VPd$_4$Pt [P2/m, monoclinic] was studied in ML-r²SCAN, where its imaginary part of the dielectric constant due to interband transitions at 1 eV equals 66.
MgV4Rh5 [P4/mmm] was studied in ML-r²SCAN, where its imaginary part of the dielectric constant due to interband transitions at 1 eV equals 44.